Machine-learning estimates, not calculations

According to ML-estimated HSE06, the Se_O-Fe_i complex in α-quartz SiO2 (space group P3221) has a binding energy (Fermi level at mid-gap) of 0.28 eV.

According to surrogate HSE06, a nearest-neighbor pair of indium substituting for cadmium and substitutional fluorine on the tellurium sublattice in zinc-blende CdTe (space group F-43m) (remark: shallow levels aren't counted) has a transition level above valence band (+2/0) of 1 eV.